Approximate values: calculated results with some random noise added.

The grain boundary segregation energy per defect that approximate DFT (r2SCAN) assigns to a (10-15) grain boundary in Ru, second form, with O in hole 2 is about -1.9 eV.
The grain boundary segregation energy per defect for a Σ5(310) Ir GB with Si_i at site 1, according to approximate r²SCAN (Ansatz, on a learned potential's structure, mesh ang: 32), is about -1.1 eV.
As for a Σ9(221) copper bicrystal with carbon impurities occupying the boundary's interstitial positions 2 and 3 as well as its large-volume substitutional position, the grain boundary segregation energy per defect with approximate DFT (r2SCAN) comes out at about -1.05 eV.
Question: For a Σ9(114) molybdenum grain boundary with oxygen in interstice 1 and carbon in interstice 3, what is the grain boundary segregation energy per defect in approximate r²SCAN (VASP, on a learned potential's structure, cutoff ev: 450, mesh ang: 32, semicore: True)? Answer: -2.04 eV.
The approximate HSE06 (Ansatz, on a learned potential's structure, coarse mesh) functional places the grain boundary segregation energy per defect for a Σ3(111) grain boundary in Mo with S in hole 1 and S in hole 3 at about -2.50 eV.
In this work, the grain boundary segregation energy per defect for a Σ5(310) molybdenum grain boundary with the atom at its most crowded site removed at the approximate r²SCAN (Ansatz, on a learned potential's structure, grain ang: 20, mesh ang: 45, relaxed ang: 14) level is about -2.7 eV.
In the approximate r²SCAN (Ansatz, on a learned potential's structure, coarse mesh) description of a Σ11(332) grain boundary in Cu with C in hole 1 and O for its roomy atom, the grain boundary segregation energy per defect is about -0.96 eV.
Modelling a Σ11(113) grain boundary in Cu with S for its roomy atom, in a 2-fold cell with approximate DFT (r2SCAN), one finds that the grain boundary segregation energy per defect is about -0.01 eV.
For the (11-22) grain boundary of Ru interstitially co-doped with C at site 1 and O at site 3, we find the approximate r²SCAN (Ansatz, on a learned potential's structure, grain ang: 15, mesh ang: 32, relaxed ang: 10) grain boundary segregation energy per defect to be -1.0 eV.
With exchange and correlation described by approximate DFT (r2SCAN), the grain boundary segregation energy per defect for a Σ17(410) grain boundary in Cu with S in hole 1 and O for its roomy atom is -1.3 eV.
Note on a Σ3(111) grain boundary in Cu with Si in hole 1: grain boundary segregation energy per defect with approximate r²SCAN (Ansatz, relaxing) is 0.83 eV.
Here the grain boundary segregation energy per defect for the S-doped Cu Σ11(332) grain boundary (substitution at the loose site) is given by approximate LDA (VASP, on a learned potential's structure, mesh ang: 32) as about -0.28 eV.
In the case of a Σ5(210) grain boundary in Cu with C in hole 1, the grain boundary segregation energy per defect from approximate DFT (r2SCAN) is about -1.1 eV.
The approximate DFT (r2SCAN) functional places the grain boundary segregation energy per defect for a Σ5(210) grain boundary in Rh with C in hole 1 at about -0.45 eV.
Question: For a Σ3(112) grain boundary in Mo with S for its roomy atom, what is the grain boundary segregation energy per defect in approximate r²SCAN (Ansatz, on a learned potential's structure, mesh ang: 32)? Answer: about -1.07 eV.
Evaluating the grain boundary segregation energy per defect for a Σ11(113) grain boundary in Cu with C in hole 1, in a 2-fold cell with approximate r²SCAN (VASP, on a learned potential's structure, cutoff ev: 450, mesh ang: 32) gives about -0.8 eV.
